Predictions of a model fitted to DFT for known or invented materials (not calculations)

Calculations on Nb16Sn5C12 [P-6m2] with ML-r2SCAN+rVV10 yield a smallest intraband plasma frequency of 2.13 eV.

With ML-r2SCAN+U, we obtain for ZnCu4NiSe2O12 [P-1] an effective electron mass in the c direction of 7.0 m_e.

Calculations on Sr2Hg3O8 [P-1] with ML-r2SCAN+U yield a zero-point energy correction of 53.5 meV/atom.

Calculations on BaLaSe2 [P4/mmm] with ML-r2SCAN+rVV10 yield a C33 of 141 GPa.

Calculations on Pb2HfS4 [P3121] with ML-r2SCAN+rVV10 and r2SCAN yield a mean longitudinal optical phonon energy of 25.6 meV.

Calculations on Ti3Pd4 [I4/mmm] with ML-r2SCAN yield a bare conduction-electron plasma energy Ep of 3.40 eV.

With ML-r2SCAN, we obtain for TiScB3 [Cmcm] a reflectivity at 650 nm of 45.2 %.

Calculations on Sc5NaS [P4/mmm] with ML-r2SCAN yield a C13 of 35 GPa.